Compound	Symmetry	Functional	Largest principal value of ωp [eV]
monoclinic Au₅La₅Te₂	No. 12	ML-r²SCAN	2.67